A fitted model's guesses for known or invented materials

We ran ML-r²SCAN with hybrid band edges on a film of a-TiO$_{0.44}$N$_{1.04}$ on Ga$_{2}$AsP (remark: a learned potential made the glass; this method failed a lab check) and found that its electron barrier is -0.2 eV.